Surrogate-model predictions for materials that may not exist (not first-principles results)

ML-r²SCAN and r²SCAN+rVV10 run on Ga2AlAsS3 (space group Cm) finished: static dielectric constant = 9.4
ML-r²SCAN and r²SCAN+rVV10 run on Ac2GeI2 (space group P-3m1) finished: static dielectric constant = 21.4
ML-r²SCAN and HSE06 run on Cu2AuF6 (space group C2/c) finished: static dielectric constant = 5.89
ML-r²SCAN and r²SCAN+rVV10 run on Y2Te3 (space group P6cc) finished: static dielectric constant = 14.7